Learned estimates of DFT results for known or invented materials (not calculations):

When Cs20H10I5Br3F2 (P2/m) is calculated with ML-r2SCAN+rVV10, the hole mass is 8.2 m0.

When the yttrium monosilicide (111) (Cmcm)/alumina (01-12) (R-3c) interface is calculated with ML-r2SCAN+rVV10 (remark: this method failed a lab check), the work of separation per unit area is 1.23 J/m².

We ran ML-r2SCAN+rVV10 on CrSeF8 (No. 61) and found that its predicted E_gap is 1.37 eV.

We ran ML-r2SCAN+rVV10 on amorphous Co78Nb13Pb9 oxide (remark: a learned potential made the glass) and found that its density is 5.82 g/cm^3.

When Sr6Be2P (No. 14) is calculated with ML-r2SCAN meta-GGA, the predicted E_gap is 0.00 eV.

When Tl2Ca2Si3O9 (C2) is calculated with ML-r2SCAN meta-GGA, the static dielectric constant κ is 13.4.

We ran ML-r2SCAN with HSE06's shift on a-Sc0.17As0.12S0.71 (remark: a learned potential made the glass; this method failed a lab check) and found that its predicted optical gap E_opt from Tauc extrapolation is 2.31 eV.

We ran ML-r2SCAN meta-GGA on TlGeNiS5(211) (No. 2) (from the bulk band edges) and found that its IP is 5.73 eV.